(001)-oriented BClO surface (space group Pmmn)
functional: ML-DFT (r2SCAN)
VBM depth below vacuum: 8.1 eV

BeO6 (space group I-42d)
functional: ML-DFT (r2SCAN)
K0: 20 GPa

non-crystalline silicon aluminum oxynitride (Si₀.₇₇Al₀.₂₃O₁.₃₉₄N₀.₃₂₇)
functional: ML-DFT (r2SCAN)
remark: a learned potential made the glass
static dielectric constant: 5.4

La3ScRuPt (space group Cmmm), neutral Sc vacancy, Sc-rich
functional: ML-DFT (r2SCAN)
formation enthalpy: 1.7 eV

TaN(100) [Fm-3m] on top of AlAs(110) [F-43m]
functional: ML-r2SCAN+rVV10 with HSE06 band edges
remark: this method failed a lab check
Schottky barrier to the conduction band: 1.1 eV

Co₂O₁₆P₅ (space group P2/c)
functional: ML-r2SCAN+U
effective mass of holes: 9 m₀

InP/In0.6875Al0.1875Ga0.125P on Ge(110)
functional: ML-HSE06 + SOC
remark: this method failed a lab check
CBM of In₀.₆₈₇₅Al₀.₁₈₇₅Ga₀.₁₂₅P relative to InP: 0.3 eV

(110)-oriented AlNd₃O₆ surface (space group Cmc2₁)
functional: ML-DFT (r2SCAN)
remark: 4f levels left out
VBM depth below vacuum: 5.0 eV

monolayer ZrS3 on As(01-12)
functional: ML-r2SCAN+rVV10 with HSE06 band edges
remark: this method failed a lab check
Schottky barrier to the conduction band: 0.2 eV

O₂₄PbPd₆Sn₂Ti₃ (space group P1)
functional: ML-G0W0 with spin-orbit coupling
predicted band gap Eg: 2.0 eV

GdTaO₄(010) [P2/c]/InGaO₃(10-10) [P6₃/mmc]
functional: ML-r2SCAN+rVV10 with HSE06 band edges
remark: 4f levels left out
VBM of GdTaO₄ relative to InGaO₃: -0.9 eV

HfGa2 on GaN(10-10)
functional: ML-r2SCAN with HSE06 band edges
remark: this method failed a lab check
Schottky barrier to the conduction band: 0.6 eV

InAlTeS (space group P3m1)
functional: ML-DFT (r2SCAN)
predicted band gap Eg: 1.1 eV

(1-10)-oriented C₃₀H₂₂ surface (space group P-1)
functional: ML-DFT (r2SCAN)
E_surf: 0.0 J/m2

BiTe₂ (space group C2/m)
functional: ML-r2SCAN+rVV10
average lattice thermal conductivity κL at 300 K without isotope scattering (Boltzmann transport equation, r2SCAN): 1.2 W/mK

AlHTe3 (space group C2/m), Te vacancy, in the growth that favours it most
functional: ML-r2SCAN+rVV10 with HSE06 band edges
remark: further charges may be stable
formation energy (EF = Eg/2): 1.3 eV

TiPdGe/6H-SiC(000-1) stack
functional: ML-r2SCAN with HSE06 band edges
remark: this method failed a lab check
Schottky barrier to the conduction band: 0.6 eV

Be(0001)/Si₃N₄(0001) (β-silicon nitride type) stack
functional: ML-r2SCAN+rVV10
remark: this method failed a lab check
separation work: 1.9 J/m2

amorphous Si77Zn16Sr7 oxide
functional: ML-r2SCAN with HSE06's shift
remark: a learned potential made the glass; this method failed a lab check
predicted optical band gap Eg from the Tauc plot: 5.5 eV

Ag₂BeS₄Si (space group Pmn2₁), Be vacancy defect
functional: ML-r2SCAN with HSE06 band edges
remark: further charges may be stable
acceptor ionization energy (0/-1): 0.4 eV

amorphous SiO₂/HfO₂ gate stack with SrO_x dipole layer
functional: ML-DFT (r2SCAN)
remark: a learned potential made the glass; this method failed a lab check; the HfO2 is largely crystalline
ΔVth: -1.15 V

(010)-oriented InO₄ScZn surface (space group Cmcm), from the bulk band edges
functional: ML-DFT (r2SCAN)
VBM depth below vacuum: 7.5 eV

(100)-oriented AsC₂S₃Y₆ surface (space group C2/m)
functional: ML-BEEF-vdW, on RPBE's structures
ΔE_ads of O* (DFT, BEEF-vdW): -1.4 eV

Ta4NiAg (space group I422)
functional: ML-DFT (r2SCAN)
predicted band gap Eg: 0.0 eV